According to ML-r2SCAN shifted to the HSE06 gap, KVTeO6 (P-31c) has a refractive index at 589 nm (across c) of 2.20.
At the ML-r2SCAN+U+rVV10 level, F9 O1 S2 Zr3 (#65) shows a density of 3.67 g/cm³.
According to ML-r2SCAN+U, O9 Ta2 Zn4 (#165) has a vibrational free energy (298 K) of 32 meV/atom.
At the ML-DFT (r2SCAN) level, La1 Mg3 (#166) shows a reflectance (633 nm) of 64.3 %.
At the ML-r2SCAN+rVV10 level, B8 H20 N6 O4 S2 (#2) shows a predicted least direct gap slope with log volume of 0.62 eV.
According to ML-hybrid DFT (HSE06), Ca1 Se8 Sr1 Te2 (#10) has a predicted least direct gap with spin-orbit coupling of 0.71 eV.
According to ML-DFT (r2SCAN), C6 Hf3 La2 Y1 (#1) has a plasmonic quality −ε1/ε2 at 633 nm of 0.04.
At the ML-r2SCAN+rVV10 level, a cubic CuAu3 (110)/orthorhombic V3B4 (110) junction, lattice match 4 shows a shortest distance across of 2.09 Å.